Q: What does ML-HSE give for VCuSb in F-43m?
A: The predicted band gap is 0.00 eV.

Task: estimate the ML-GW (G0W0 from r2SCAN) result for Mg2Ga2Te2Se3 in P63mc.
Answer: predicted band gap 1.85 eV

Task: estimate the ML-HSE result for MnFe(CN)3 in Fm-3m.
Answer: predicted band gap 3.83 eV

Q: What does ML-HSE give for BaZn3Ga2 in Cmcm?
A: The predicted band gap is 0.00 eV.

Task: estimate the ML-HSE result for PbAs2Po4 in R-3m.
Answer: predicted band gap 0.07 eV

Q: What does ML-HSE give for Li2CdTiS4 in P4122?
A: The predicted band gap is 1.50 eV.

Q: What does ML-HSE give for Y7ScGa2N10 in R-3m?
A: The predicted band gap is 1.22 eV.

Task: estimate the ML-HSE result for GaFe3F12 in I41/amd.
Answer: predicted band gap 4.93 eV